A fitted model's guesses for possibly hypothetical materials (not calculations):

When a Hf5Si3/Si(111) Schottky contact, with interfacial O is calculated with ML-r2SCAN, the interface energy E_int is -0.37 J/m^2.

When a PtSn2/ZnO(000-1) Schottky contact is calculated with ML-r2SCAN, the interface energy E_int is 1.08 J/m^2.

When an ErPt3/AlN(10-10) Schottky contact is calculated with ML-r2SCAN, the interface energy E_int is 1.79 J/m^2.

When IrTe2 on SiGe(001) is calculated with ML-r2SCAN, the interface energy E_int is 0.55 J/m^2.

When Yb on β-Ga2O3(100) is calculated with ML-r2SCAN, the interface energy E_int is -6.49 J/m^2.

When a ScIn3/diamond(001) Schottky contact is calculated with ML-r2SCAN, the interface energy E_int is 3.76 J/m^2.

We ran ML-r2SCAN on ScGa2 on SiGe(110) and found that its interface energy E_int is 0.59 J/m^2.

When a NiGe/H-terminated diamond(001) Schottky contact is calculated with ML-r2SCAN, the interface energy E_int is 1.55 J/m^2.

When Nb4N5 on Si(001), with segregated Sr is calculated with ML-r2SCAN, the interface energy E_int is 1.08 J/m^2.

When a ScB2/InAlP2(001) Schottky contact is calculated with ML-r2SCAN, the interface energy E_int is 0.60 J/m^2.

When Rh on AlSb(110) is calculated with ML-r2SCAN, the interface energy E_int is -1.35 J/m^2.

We ran ML-r2SCAN on Co on β-Ga2O3(100) and found that its interface energy E_int is 2.71 J/m^2.

When a V3Ir/4H-SiC(000-1) Schottky contact is calculated with ML-r2SCAN, the interface energy E_int is 2.07 J/m^2.

When Hf5Si3 on F-terminated diamond(111) is calculated with ML-r2SCAN, the interface energy E_int is -3.83 J/m^2.

We ran ML-r2SCAN on a Ru2B3/AlN(0001) Schottky contact and found that its interface energy E_int is 1.90 J/m^2.

When a RhSn/SiGe(110) Schottky contact is calculated with ML-r2SCAN, the interface energy E_int is 0.37 J/m^2.

When a ScIn3/AlGaN2(0001) Schottky contact is calculated with ML-r2SCAN, the interface energy E_int is 0.48 J/m^2.

We ran ML-r2SCAN on RhGa on diamond(001) and found that its interface energy E_int is 4.22 J/m^2.

We ran ML-r2SCAN on a Nb3Sn/AlP(110) Schottky contact and found that its interface energy E_int is 0.76 J/m^2.

We ran ML-r2SCAN on a BeCo/Si(110) Schottky contact, with interfacial Te and found that its interface energy E_int is 0.12 J/m^2.

We ran ML-r2SCAN on a TaPt3/diamond(001) Schottky contact and found that its interface energy E_int is 4.55 J/m^2.

When NbPt2 on AlAs(001) is calculated with ML-r2SCAN, the interface energy E_int is 0.81 J/m^2.

We ran ML-r2SCAN on a Ti3Pt/ZnO(000-1) Schottky contact and found that its interface energy E_int is -4.19 J/m^2.

We ran ML-r2SCAN on a NbZn3/6H-SiC(000-1) Schottky contact and found that its interface energy E_int is 1.73 J/m^2.